Machine-learning estimates, not calculations

At the ML-estimated r2SCAN+rVV10 level, P6/mmm YbSi2(10-11) on P-3m1 ZrSe2(0001) (remark: this method failed a lab check: work of separation) shows a work per unit area to separate the interface into two free surfaces of 0.7 J m-2. According to ML-estimated r2SCAN+rVV10, Pnma Ca2Ge(001) on P42/mmc PtS(112) has a work per unit area to separate the interface into two free surfaces of 2.4 J m-2. According to ML-estimated r2SCAN+rVV10, Y₄C₅(010) on a magnesium tetraboride (100) substrate (remark: this method failed a lab check: work of separation) has a work per unit area to separate the interface into two free surfaces of 2.4 J m-2. At the ML-estimated r2SCAN+rVV10 level, thorium dioxide (111) on a lutetium pyrosilicate (110) substrate shows a work per unit area to separate the interface into two free surfaces of 1.3 J m-2. According to ML-estimated r2SCAN+rVV10, titanium disilicide (010) [Cmcm] on an aluminum(111) substrate has a work per unit area to separate the interface into two free surfaces of 2.9 J m-2. At the ML-estimated r2SCAN+rVV10 level, Ti₃AlC(100) on a ruthenium diantimonide (101) substrate (remark: this method failed a lab check: work of separation) shows a work per unit area to separate the interface into two free surfaces of 2.9 J m-2. At the ML-estimated r2SCAN+rVV10 level, TmTl(110) on a ThRh₃(100) substrate shows a work per unit area to separate the interface into two free surfaces of 3.9 J m-2. According to ML-estimated r2SCAN+rVV10, Ba₄Ta₂O₉(10-10) on a copper indium oxide (11-20) substrate has a work per unit area to separate the interface into two free surfaces of 0.8 J m-2. At the ML-estimated r2SCAN+rVV10 level, ThRh₃(100) on a trititanium aluminide (0001) substrate shows a work per unit area to separate the interface into two free surfaces of 5.7 J m-2. At the ML-estimated r2SCAN+rVV10 level, Ir₄Si₅(100) on a HfGeTe₄(010) substrate (remark: this method failed a lab check: work of separation) shows a work per unit area to separate the interface into two free surfaces of 0.6 J m-2. According to ML-estimated r2SCAN+rVV10, CuBSe₂(101) on a cadmium diarsenide (100) substrate has a work per unit area to separate the interface into two free surfaces of 0.8 J m-2. According to ML-estimated r2SCAN+rVV10, Pnma PdSi(011) on I4/mmm Sr2TiO4(001) (remark: this method failed a lab check: work of separation) has a work per unit area to separate the interface into two free surfaces of 1.2 J m-2. According to ML-estimated r2SCAN+rVV10, ZrNi₃(10-10) on a tantalum carbide (100) substrate has a work per unit area to separate the interface into two free surfaces of 3.2 J m-2. At the ML-estimated r2SCAN+rVV10 level, Cmcm ZrSi2(010) on P4/mmm K2PtCl4(201) (remark: this method failed a lab check: work of separation) shows a work per unit area to separate the interface into two free surfaces of 1.7 J m-2. At the ML-estimated r2SCAN+rVV10 level, thorium oxytelluride (001) on a ruthenium monosilicide (100) substrate shows a work per unit area to separate the interface into two free surfaces of 0.9 J m-2. According to ML-estimated r2SCAN+rVV10, TmIn₃(100) on a zirconium diselenide (0001) substrate (remark: this method failed a lab check: work of separation) has a work per unit area to separate the interface into two free surfaces of 1.1 J m-2. According to ML-estimated r2SCAN+rVV10, InGaAs₂(100) [zincblende (110)] on a cubic copper(I) iodide (100) substrate has a work per unit area to separate the interface into two free surfaces of 0.4 J m-2. At the ML-estimated r2SCAN+rVV10 level, Sc(0001) on Nb2C(01−12) (anti-CdI2 structure) (remark: this method has passed no lab check, and failed one on pairs that react) shows a reversible work per unit area to separate the interface into two free surfaces of 3.3 J m-2. At the ML-estimated r2SCAN+rVV10 level, Pnma LaInO3(110) on Pna21 ZnGeN2(010) shows a work per unit area to separate the interface into two free surfaces of 1.9 J m-2. At the ML-estimated r2SCAN+rVV10 level, Bi₂GeTe₄(0001) on a silver aluminum telluride (110) substrate shows a work per unit area to separate the interface into two free surfaces of 0.2 J m-2. At the ML-estimated r2SCAN+rVV10 level, yttrium antimonide (100) on a tantalum carbide (100) substrate shows a work per unit area to separate the interface into two free surfaces of 1.1 J m-2. At the ML-estimated r2SCAN+rVV10 level, platinum(II) sulfide (110) on a rubidium calcium fluoride (100) substrate shows a work per unit area to separate the interface into two free surfaces of 0.5 J m-2. According to ML-estimated r2SCAN+rVV10, lead(111) deposited on scheelite-structured strontium molybdate (112) (remark: this method failed a lab check: a work of adhesion's change between two substrates) has a reversible work per unit area to separate the interface into two free surfaces of 0.4 J m-2. According to ML-estimated r2SCAN+rVV10, Pmmn Cu3Al(021) on R-3m B6As(01-12) (remark: this method failed a lab check: work of separation) has a work per unit area to separate the interface into two free surfaces of 2.7 J m-2. According to ML-estimated r2SCAN+rVV10, tantalum(110) deposited on thortveitite-structured yttrium disilicate (111) (remark: this method failed a lab check: a work of adhesion's change between two substrates) has a reversible work per unit area to separate the interface into two free surfaces of 1.4 J m-2. At the ML-estimated r2SCAN+rVV10 level, aluminum(111) deposited on C-terminated ζ-Fe2N-structured ditungsten carbide (110) (remark: this method has passed no lab check, and failed one on pairs that react) shows a reversible work per unit area to separate the interface into two free surfaces of 2.7 J m-2. According to ML-estimated r2SCAN+rVV10, tantalum monoboride (010) on a titanium disilicide (021) [Cmcm] substrate has a work per unit area to separate the interface into two free surfaces of 4.4 J m-2. According to ML-estimated r2SCAN+rVV10, gallium antimonide (110) on a zinc orthostannate (010) [spinel (110)] substrate has a work per unit area to separate the interface into two free surfaces of 1.5 J m-2. According to ML-estimated r2SCAN+rVV10, osmium monosilicide (110) on a silver molybdate (110) substrate has a work per unit area to separate the interface into two free surfaces of 2.3 J m-2. According to ML-estimated r2SCAN+rVV10, barium selenide (100) on a Ba₃In₂O₆(001) substrate has a work per unit area to separate the interface into two free surfaces of 0.6 J m-2. At the ML-estimated r2SCAN+rVV10 level, tungsten carbide (10-10) on an arsenic telluride (100) substrate (remark: this method failed a lab check: work of separation) shows a work per unit area to separate the interface into two free surfaces of 0.7 J m-2. According to ML-estimated r2SCAN+rVV10, iridium(100) on a Te₂SO₇(010) substrate (remark: this method failed a lab check: work of separation) has a work per unit area to separate the interface into two free surfaces of 0.6 J m-2.